Neural-network predictions for materials that may not exist

[ML-r²SCAN+rVV10] monoclinic K₃TbF₆ (P2₁/c): conduction-band effective mass = 0.6 m₀
[ML-r²SCAN+rVV10] Ba2ZnSbAs (P21/m), (001) surface, from the bulk band edges: ionization potential = 2.4 eV
[ML-r²SCAN+rVV10] amorphous Ge₂₃Te₅₇S₂₀ (remark: a learned potential made the glass): formation energy E_f = 0.0 eV atom⁻¹
[ML-r²SCAN+rVV10 with HSE06 band edges] Ba(110) deposited on LiNbO₃(112̄0): barrier height Φ_Bn = 0.4 eV
[ML-r²SCAN+rVV10] monoclinic MgSn₂Sb₂Au₃ (Cc): shear modulus of elasticity = 20 GPa
[ML-r2SCAN] hexagonal manganese (P6₃/mmc), dilute Cr solute: impurity solution energy relative to its pure element = 0.0 eV
[ML-HSE06 + spin-orbit coupling] ZnₓCd₁₋ₓSe (x = 0.875)/Zn₀.₅₆₂₅Mg₀.₄₃₇₅S₀.₁₈₇₅Se₀.₈₁₂₅ interface, pseudomorphic on Zn₀.₇₅Cd₀.₂₅Se(001) (remark: this method failed a lab check): conduction band offset ΔE_c (positive if lower in Zn₀.₈₇₅Cd₀.₁₂₅Se) = 0.3 eV
[ML-r²SCAN+rVV10] monoclinic Sn₂GeS₄ (P2₁/c): formation energy per atom = -0.5 eV atom⁻¹
[ML-r²SCAN on a learned potential's paths] orthorhombic Pd₂B (Pnnm), Pd interstitial migration, path: the easiest: migration energy = 0.3 eV
[ML-r²SCAN+rVV10] Er(101̄0) on a cubic HfO₂(110) substrate (remark: this method failed a lab check): work of separation (WoS) = 2.3 J m-2
[ML-r²SCAN+rVV10 with HSE06 band edges] Co(0001) on Na2O(110) (antifluorite structure): barrier height Φ_Bn = 0.6 eV
[ML-r²SCAN+rVV10] amorphous Zn62Si24Sc9Ga5 oxide (remark: a learned potential made the glass): modulus of elasticity = 89 GPa
[ML-r²SCAN+rVV10] amorphous Al79O21 oxynitride with 42% N (remark: a learned potential made the glass): formation energy E_f = -2.5 eV atom⁻¹
[ML-r2SCAN] rhombohedral ordered CsTa₀.₂₅Nb₀.₇₅O₃ (R3): static relative permittivity = 23
[ML-DD-r²SCANH with spin-orbit coupling] Sr2YInTe5 (Cmc21): estimated band gap E_g = 1.6 eV
[ML-r²SCAN and r²SCAN+rVV10] orthorhombic Sr₉TePdSe₇ (Pmn2₁): static relative permittivity = 12